Values estimated by a neural network for possibly hypothetical materials.

| Compound | Space group | Functional | Mean electron effective mass [m_e] |
|---|---|---|---|
| Y2SnSe4 | C2/m, #12 | ML-r2SCAN+rVV10 | 0.5 |
| BHfTaO6 | P42nm, #102 | ML-r2SCAN meta-GGA | 1.5 |
| TlCuFeO4 | C2/m, #12 | ML-r2SCAN+U | 0.5 |
| Mg7ZnNi16O32 | I-42m, #121 | ML-r2SCAN+U | 1.7 |
| PbHgIn2I4 | C2/m, #12 | ML-r2SCAN+rVV10 | 0.3 |
| Pb4AlSb3O13 | R3m, #160 | ML-r2SCAN meta-GGA | 0.3 |
| Y3OsO7 | Cmcm, #63 | ML-r2SCAN meta-GGA | 1.9 |
| Cd4Tc3O10 | I4/mmm, #139 | ML-r2SCAN meta-GGA | 0.5 |
| La3Y3Sb10S24 | Cmc21, #36 | ML-r2SCAN+rVV10 | 0.7 |
| Y2CdTe4 | Fd-3m, #227 | ML-r2SCAN meta-GGA | 0.18 |
| HfI3Cl | C2/m, #12 | ML-r2SCAN+rVV10 | 1.8 |
| KMgBiRhF9 | Fdd2 | ML-r2SCAN meta-GGA | 6 |
| Sm2Te3 | Pnma | ML-r2SCAN+rVV10 | 0.4 |
| Ni3H17C8N4O14 | C2/c | ML-r2SCAN+U | 16 |
| NaIn5Ti2O12 | Pbam, #55 | ML-r2SCAN meta-GGA | 0.5 |
| CsP5 | P63mc, #186 | ML-r2SCAN meta-GGA | 0.8 |